Machine-learning estimates, not calculations

Within ML-estimated r²SCAN+rVV10, tetragonal Cu₂ZnGeS₄ (110) grown on cubic Cs₂PbCl₆ (110) is found to have a separation work of 0.26 J m⁻².
NaCl-type NaI (100) grown on hexagonal MgTe (101̄0) was studied in ML-estimated r²SCAN+rVV10, where its separation work equals 0.25 J m⁻².
tetragonal TaP (103) grown on scheelite-type CaWO₄ (112) was studied in ML-estimated r²SCAN+rVV10 (remark: this method failed a lab check: work of separation), where its separation work equals 0.87 J m⁻².
hexagonal C (0001) grown on orthorhombic Ti₃B₄ (001) was studied in ML-estimated r²SCAN+rVV10, where its separation work equals 1.81 J m⁻².
tetragonal CuAu (101) grown on monoclinic Al₂O₃ (100) was studied in ML-estimated r²SCAN+rVV10 (remark: this method failed a lab check: work of separation), where its separation work equals 0.6 J m⁻².
Within ML-estimated r²SCAN+rVV10, Fe (110) in contact with Ta₂C (0001) (remark: this method has passed no lab check, and failed one on pairs that react) is found to have an ideal work of separation (W_sep) of 5.47 J m⁻².
B3 AlSb (100) grown on cubic Li₂Se (110) was studied in ML-estimated r²SCAN+rVV10, where its separation work equals 0.59 J m⁻².
Within ML-estimated r²SCAN+rVV10, hexagonal Ti (0001) grown on hexagonal ZnS (0001)A (remark: this method failed a lab check: work of separation) is found to have a separation work of 2.47 J m⁻².
D0a Cu₃Al (001) grown on tetragonal GeO₂ (100) was studied in ML-estimated r²SCAN+rVV10 (remark: this method failed a lab check: work of separation), where its separation work equals 1.1 J m⁻².
Fm-3m Co2MnSi(111) on Pnma SnS(100) was studied in ML-estimated r²SCAN+rVV10 (remark: this method failed a lab check: work of separation), where its separation work equals 2.02 J m⁻².
face-centered cubic Rh (100) grown on hexagonal Hf₅Ge₃ (0001) was studied in ML-estimated r²SCAN+rVV10, where its separation work equals 5.44 J m⁻².
Pt(001) on O-ended PtCoO2(01−11) (delafossite structure) was studied in ML-estimated r²SCAN+rVV10 (remark: this method has passed no lab check, and failed one on pairs that react), where its ideal work of separation (W_sep) equals 2.29 J m⁻².
Within ML-estimated r²SCAN+rVV10, I4/mmm TiAl3(101) on Ibam Ti6Ge5(110) is found to have a separation work of 3.12 J m⁻².
body-centered cubic W (110) grown on cubic LaNi₂ (100) was studied in ML-estimated r²SCAN+rVV10, where its separation work equals 3.76 J m⁻².
Within ML-estimated r²SCAN+rVV10, hexagonal Co (101̄0) grown on hexagonal Cr₂AlC (0001) is found to have a separation work of 5.07 J m⁻².
Within ML-estimated r²SCAN+rVV10, R-3c Ni3C(01-12) on Fddd TiGe2(001) is found to have a separation work of 4.42 J m⁻².
Within ML-estimated r²SCAN+rVV10, trigonal PtS₂ (0001) grown on rhombohedral Bi₂Te₂S (0001) is found to have a separation work of 0.27 J m⁻².
Within ML-estimated r²SCAN+rVV10, Sb (0001) in contact with PbWO₄ (101) (remark: this method failed a lab check: a work of adhesion's change between two substrates) is found to have an ideal work of separation (W_sep) of 0.24 J m⁻².
hexagonal Ti (0001) grown on tetragonal Pt₂Si (112) was studied in ML-estimated r²SCAN+rVV10, where its separation work equals 4.57 J m⁻².
Within ML-estimated r²SCAN+rVV10, F-43m BeS(110) on Pna21 MgSiN2(010) is found to have a separation work of 1.02 J m⁻².
Within ML-estimated r²SCAN+rVV10, hexagonal Nb₄AlC₃ (0001) grown on β-Ta₂N (0001) is found to have a separation work of 5.86 J m⁻².
P63/mmc Ti2AlC(0001) on Pbcn W2C(010) was studied in ML-estimated r²SCAN+rVV10, where its separation work equals 5.16 J m⁻².
cubic RuAl (100) grown on cubic VFeSb (110) was studied in ML-estimated r²SCAN+rVV10 (remark: this method failed a lab check: work of separation), where its separation work equals 4.48 J m⁻².
Within ML-estimated r²SCAN+rVV10, cubic MgPd (110) grown on tetragonal Zr₂Ni (101) is found to have a separation work of 2.81 J m⁻².
K (110) in contact with Mo₂B (101) was studied in ML-estimated r²SCAN+rVV10 (remark: this method has passed no lab check, and failed one on pairs that react), where its ideal work of separation (W_sep) equals 1.11 J m⁻².
inverse perovskite Ti₃InN (100) grown on cubic ZrRu (100) was studied in ML-estimated r²SCAN+rVV10, where its separation work equals 4.41 J m⁻².
CsCl-type YAg (100) grown on cubic Li₂S (111) was studied in ML-estimated r²SCAN+rVV10 (remark: this method failed a lab check: work of separation), where its separation work equals 0.81 J m⁻².
Within ML-estimated r²SCAN+rVV10, Fdd2 Ag2O3(110) on Pnma GaO2H(100) is found to have a separation work of 0.75 J m⁻².
Within ML-estimated r²SCAN+rVV10, hexagonal Zr₅Si₃ (0001) grown on rhombohedral TlErS₂ (0001) (remark: this method failed a lab check: work of separation) is found to have a separation work of 1.59 J m⁻².
Ba(110) on Si-ended W5Si3(110) (W5Si3 structure) was studied in ML-estimated r²SCAN+rVV10 (remark: this method has passed no lab check, and failed one on pairs that react), where its ideal work of separation (W_sep) equals 1.93 J m⁻².
Fm-3m LaTe(100) on R-3m NaTmS2(10-14) was studied in ML-estimated r²SCAN+rVV10 (remark: this method failed a lab check: work of separation), where its separation work equals 0.94 J m⁻².
Within ML-estimated r²SCAN+rVV10, Pm-3m CuAu3(100) on Fm-3m ThN(100) is found to have a separation work of 2.53 J m⁻².